Predictions of a model fitted to DFT for real and hypothetical materials (not simulated directly)

CsGaW2O8 [I-4] by ML-DFT-r2SCAN -> electron band mass 2.5 m_0
monoclinic C8H12BrN3O3S [P2_1] by ML-r2SCAN+rVV10 -> electron band mass 8 m_0
tetragonal Li3SbS4 [I-42m] by ML-r2SCAN+rVV10 -> electron band mass 1.0 m_0
monoclinic Ni2(TeO3)Cl2 [P2_1/m] by ML-r2SCAN+U -> electron band mass 7 m_0